Estimated by a model fitted to DFT

ML-estimated r²SCAN+rVV10 gives hexagonal YCu₅(0001) on top of rhombohedral MnTiO₃(011̄2) (remark: this method failed a lab check: work of separation) a W_sep of 1.8 J/m2.
ML-estimated r²SCAN+rVV10 gives hexagonal Mg(0001) on top of monoclinic MoO₂(100) a W_sep of 1.88 J/m2.
ML-estimated r²SCAN+rVV10 gives orthorhombic Nb₅B₆(010) on top of body-centered cubic W(110) a W_sep of 5.07 J/m2.
ML-estimated r²SCAN+rVV10 predicts that tetragonal Pd₄Se(100) on top of orthorhombic Na₂PtO₂(001) (remark: this method failed a lab check: work of separation) has a W_sep of 1.12 J/m2.